# ML estimates for real and hypothetical materials (not first-principles results)

Calculations on Ca2Ta8N11 (space group P-1) with ML-DFT-r2SCAN yield a crystal binding energy relative to isolated atoms of 7.1 eV atom⁻¹.
Calculations on In5Si5Ag3B2 (space group P4/mmm) with ML-DFT-r2SCAN yield a crystal binding energy relative to isolated atoms of 3.5 eV atom⁻¹.